All results below come from a machine-learned surrogate that estimates what the named method would give; none is a calculation or measurement. Some random noise has been added.

Here the association energy (energy released on pairing, with all species neutral) for the first-neighbour pair formed by an extra Hf atom between lattice sites and Zr at a site normally held by Ge in germanium is given by ML-predicted HSE06 as about 1.8 eV.
The ML-predicted HSE06 data give the association energy (energy released on pairing, with all species neutral) for a pair of adjacent defects in rhombohedral LaAlO3 comprising the B_i defect and substitutional Mo on the La site as 3.7 eV.
[ML-predicted HSE06] The defect binding energy (pair and separate parts all uncharged, positive means bound) for one Sr atom in place of a host Si atom as a nearest neighbour of substitutional Na in Si (Fd-3m) is 2.7 eV.
When one Ru atom in an interstitial position taken up by a monovacancy in germanium (remark: all defects neutral) is treated with ML-predicted HSE06, the defect-defect binding energy is 3.3 eV.
Entry for the Be-on-Ge substitution placed at the Ag-on-Ge(110) interface (remark: an idealized interface): ML-predicted r2SCAN segregation energy (negative when the best interface site is more stable than a site inside the semiconductor) = -0.21 eV.
Using ML-predicted HSE06, we find that the defect-pair binding energy for interstitial F and the S_i defect in adjacent positions in the germanium lattice (remark: all defects neutral) is about 0.7 eV.
In the ML-predicted r2SCAN description of one As atom in place of a host Si atom at the Si(110) face beneath a layer of Cu3Se2 (relaxed from COD 9009856) (remark: an idealized interface), the segregation energy per dopant atom is -0.85 eV.
When Co(0001) deposited over Cr at a dose of 8.7e14 cm^-2 on MgWO4(010) (wolframite structure) (remark: not checked against measurements) is treated with ML-predicted r2SCAN, the relaxed work of adhesion is 1.9 J/m2.
In this work, the segregation energy for the Ta_i defect at the interface of NiSi2 on SiGe(001) (remark: an idealized interface) at the ML-predicted r2SCAN level is about -2.74 eV.
Within ML-predicted HSE06, the pairwise binding energy for Bi occupying one O site and one Nb atom in an interstitial position in adjacent positions in the monoclinic HfO2 lattice (remark: all defects neutral) comes to 2.71 eV.
Checked the ML-predicted HSE06 defect-defect binding energy for interstitial Ta next to the Si_O substitutional defect in wurtzite ZnO (remark: all defects neutral) and got 3.5 eV.
Checked the ML-predicted HSE06 binding energy (separated minus paired, all defects neutral) for the As_O substitutional defect adjacent to substitutional S on the O site in wurtzite ZnO and got about -0.04 eV.
ML-predicted r2SCAN predicts the segregation energy (energy change on moving the dopant from inside the semiconductor to its most stable interface site) for Be on a host lattice site at the SiGe3(001) face beneath a layer of amorphous Y0.8Ta0.2O1.7 (remark: an idealized interface; a learned potential made the glass) to be -0.2 eV.
Within ML-predicted r2SCAN, the segregation energy (best interface site versus semiconductor bulk, negative values favour pile-up) for In substituting for Si at the interface that Si(001) forms with amorphous SnO2 (remark: an idealized interface; a learned potential made the glass) comes to 0.39 eV.
Going by ML-predicted r2SCAN+rVV10, the work of separation (relaxed separated slabs minus the joined interface, per unit area, with the impurity on its preferred side) for W(110) on Si-ended 312 MAX-type Ti3SiC2(0001) with Cr at a dose of 1.2e15 cm^-2 trapped beneath the film (remark: this method has passed no lab check, and failed one on pairs that react) should be about 5.1 J/m².
As for the Ag interstitial at the interface of Ge(111) with an overlayer of Bi (remark: an idealized interface), the dopant segregation energy (positive if the dopant prefers the semiconductor interior to every interface site) with ML-predicted r2SCAN comes out at about -1.84 eV.
